{"compound": "GaAs/In0.0625Al0.25Ga0.6875As0.4375Sb0.5625 heterojunction on InP(001)", "method": "ML-HSE06+SOC", "remark": "this method failed a lab check", "hole barrier from the first layer into the second [eV]": -0.2}